{"formula": "Mn6GePo4", "sg": "P4/n, #85", "xc": "ML-HSE06", "estimated band gap [eV]": 1.16}
{"formula": "SnSc2Ag2S6", "sg": "C2/m, #12", "xc": "ML-r2SCAN", "compression modulus [GPa]": 41.9}
{"formula": "IrLa5As4 (110)", "sg": "I4/m, #87", "case": "from the bulk band edges", "xc": "ML-r2SCAN", "ionization potential (IP) [eV]": 3.89}
{"formula": "NiSi2 on Ge(111)", "xc": "ML-r2SCAN with HSE06 band edges", "remark": "this method failed a lab check", "Schottky barrier Φ_n [eV]": 0.61}